crystal  symmetry  case  functional  remark  result
Zr4GaC3  P63/mmc  neutral Ga vacancy, Ga-rich  ML-DFT (r2SCAN)  -  formation energy 2.45 eV
YLa3Be4O10  P1  (110) surface plane  ML-DFT (r2SCAN)  -  surface energy 1.24 J/m²
a-W16.2Si11.7O72.1  -  -  ML-r2SCAN with HSE06's shift  a learned potential made the glass; this method failed a lab check  predicted Tauc gap 4.22 eV
Co(0001)/NaF(110)  -  -  ML-r2SCAN+rVV10  this method failed a lab check  work of separation 0.61 J/m²
Al-doped Ir at 500 K  -  -  ML-DFT (r2SCAN)  -  free energy of segregation to grain boundaries -0.26 eV
interface of Bi0.5La0.5AlO3 with Ca0.5Ba0.5ZrO3 (substrate: LaAl0.75Lu0.25O3(001))  -  -  an ML model of a dielectric-dependent hybrid + spin-orbit coupling  this method failed a lab check  electron barrier from the first layer into the second 0.63 eV
Pt3Ge  Pm-3n  V_Pt[0] defect, Pt-rich  ML-DFT (r2SCAN)  -  formation energy 0.23 eV
beta-BaZrF6  -  K_Ba defect  ML-hybrid DFT (HSE06)  further charges may be stable  transition level above valence band (0/-1) 1.25 eV